Estimated by a model fitted to DFT

Calculations on an O self-interstitial adjacent to Se incorporated on the O sublattice in bixbyite In2O3 with ML-HSE06 (remark: shallow levels aren't counted) yield a (0/2−) CTL above the VBM of 2.53 eV.

Calculations on a K interstitial defect adjacent to a C interstitial defect in m-HfO2 with ML-estimated HSE06 (remark: shallow levels aren't counted) yield a (2+/+) CTL above the VBM of 2.79 eV.

With surrogate HSE06, we obtain for Mg incorporated on the Ge sublattice adjacent to Cl incorporated on the O sublattice in alpha-quartz GeO2 (remark: shallow levels aren't counted) a (0/−) CTL above the VBM of 2.35 eV.

Calculations on Y incorporated on the Al sublattice adjacent to Si incorporated on the N sublattice in wurtzite AlN with surrogate HSE06 (remark: shallow levels aren't counted) yield a (3+/2+) CTL above the VBM of 1.17 eV.

Calculations on a H interstitial defect adjacent to a Cu interstitial defect in cubic diamond (C) with estimated HSE06 (remark: shallow levels aren't counted) yield a (+/0) CTL above the VBM of 1.55 eV.

With estimated HSE06, we obtain for N incorporated on the S sublattice adjacent to In incorporated on the Mo sublattice in molybdenite (MoS2) (space group P6_3/mmc, hexagonal) (remark: shallow levels aren't counted) a (2−/3−) CTL above the VBM of 1.15 eV.

Calculations on a Si monovacancy adjacent to Au incorporated on the Si sublattice in 4H-SiC with ML-predicted HSE06 (remark: shallow levels aren't counted) yield a (0/−) CTL above the VBM of 1.01 eV.

Calculations on a Mn interstitial defect adjacent to B incorporated on the Ga sublattice in wurtzite GaN (space group P6_3mc, hexagonal) with surrogate HSE06 (remark: shallow levels aren't counted) yield a (2+/+) CTL above the VBM of 1.51 eV.

Calculations on Zn incorporated on the Mg sublattice adjacent to Fe incorporated on the Mg sublattice in rock-salt MgO with ML-HSE06 (remark: shallow levels aren't counted) yield a (+/0) CTL above the VBM of 3.41 eV.

Calculations on Re on Ga's site next to a vacancy of O in beta-Ga2O3 (space group C2/m) with ML-predicted HSE06 (remark: shallow levels aren't counted) yield a (5+/4+) CTL above the VBM of 1.03 eV.

Calculations on a H interstitial defect adjacent to Ta incorporated on the Al sublattice in rhombohedral LaAlO3 with estimated HSE06 (remark: shallow levels aren't counted) yield a (+/0) CTL above the VBM of 4.77 eV.

With estimated HSE06, we obtain for Sr incorporated on the Al sublattice adjacent to Sn incorporated on the Al sublattice in zinc-blende AlAs (space group F-43m, cubic) (remark: shallow levels aren't counted) a (2+/+) CTL above the VBM of 0.05 eV.

Calculations on a H interstitial defect adjacent to In incorporated on the Zr sublattice in m-ZrO2 with surrogate HSE06 (remark: shallow levels aren't counted) yield a (+/0) CTL above the VBM of 0.38 eV.

With ML-estimated HSE06, we obtain for a S monovacancy adjacent to Sb incorporated on the Zn sublattice in zinc-blende ZnS (remark: shallow levels aren't counted) a (3+/+) CTL above the VBM of 0.61 eV.

With surrogate HSE06, we obtain for As on N's site next to C on N's site in Si2N2O (space group Cmc21) (remark: shallow levels aren't counted) a (2+/+) CTL above the VBM of 0.46 eV.

Calculations on a F interstitial defect adjacent to Ge incorporated on the Zr sublattice in zircon-type ZrSiO4 with ML-predicted HSE06 (remark: shallow levels aren't counted) yield a (0/−) CTL above the VBM of 1.7 eV.

Calculations on Na incorporated on the B sublattice adjacent to Mg incorporated on the B sublattice in h-BN (space group P6_3/mmc, hexagonal) with surrogate HSE06 (remark: shallow levels aren't counted) yield a (2−/3−) CTL above the VBM of 4.31 eV.

With ML-HSE06, we obtain for a K interstitial defect adjacent to Cu incorporated on the Sn sublattice in rutile SnO2 (remark: shallow levels aren't counted) a (+/0) CTL above the VBM of 0.48 eV.

With surrogate HSE06, we obtain for substitutional Pd adjacent to substitutional Bi in c-Si (remark: shallow levels aren't counted) a (+/0) CTL above the VBM of 0.5 eV.

Calculations on interstitial Be next to interstitial Li in wurtzite ZnO (space group P63mc) with ML-HSE06 (remark: shallow levels aren't counted) yield a (3+/+) CTL above the VBM of 2.35 eV.

Calculations on an O self-interstitial adjacent to N incorporated on the O sublattice in low quartz (SiO2) with ML-estimated HSE06 (remark: shallow levels aren't counted) yield a (+/0) CTL above the VBM of 1.83 eV.

With estimated HSE06, we obtain for an In monovacancy adjacent to Ga incorporated on the In sublattice in zinc-blende InP (space group F-43m, cubic) (remark: shallow levels aren't counted) a (0/−) CTL above the VBM of 0.6 eV.

With ML-HSE06, we obtain for B on Ti's site next to interstitial Fe in rutile TiO2 (space group P42/mnm) (remark: shallow levels aren't counted) a (3+/2+) CTL above the VBM of 0.53 eV.

With surrogate HSE06, we obtain for Sn on Al's site next to Zr on Al's site in alpha-Al2O3 (space group R-3c) (remark: shallow levels aren't counted) a (2+/0) CTL above the VBM of 4.81 eV.

With ML-estimated HSE06, we obtain for W on In's site next to interstitial Fe in InGaZnO4 (space group P2/m) (an ordered alloy) (remark: shallow levels aren't counted) a (5+/4+) CTL above the VBM of 1.19 eV.

Calculations on Zn incorporated on the Zr sublattice adjacent to W incorporated on the Hf sublattice in HfZrO4 (space group Pc, monoclinic) (an ordered alloy) with estimated HSE06 (remark: shallow levels aren't counted) yield a (2−/3−) CTL above the VBM of 4.98 eV.

Calculations on a F interstitial defect adjacent to Mg incorporated on the Ga sublattice in cubic GaAs with ML-estimated HSE06 (remark: shallow levels aren't counted) yield a (0/2−) CTL above the VBM of 0.57 eV.

Calculations on Sn incorporated on the Si sublattice adjacent to Li incorporated on the Si sublattice in beta-Si3N4 with estimated HSE06 (remark: shallow levels aren't counted) yield a (−/2−) CTL above the VBM of 2.14 eV.

With ML-HSE06, we obtain for Si incorporated on the Y sublattice adjacent to Ag incorporated on the Y sublattice in bixbyite Y2O3 (remark: shallow levels aren't counted) a (2+/+) CTL above the VBM of 0.51 eV.

With surrogate HSE06, we obtain for In on Sn's site next to Te on O's site in alpha-SnO (space group P4/nmm) (remark: shallow levels aren't counted) a (0/−) CTL above the VBM of 0.28 eV.

Calculations on P incorporated on the O sublattice adjacent to As incorporated on the O sublattice in A-La2O3 with estimated HSE06 (remark: shallow levels aren't counted) yield a (6+/4+) CTL above the VBM of 1.76 eV.

Calculations on Re incorporated on the Si sublattice adjacent to La incorporated on the Hf sublattice in HfSiO4 (space group I4_1/amd, tetragonal) with ML-predicted HSE06 (remark: shallow levels aren't counted) yield a (2+/+) CTL above the VBM of 2.53 eV.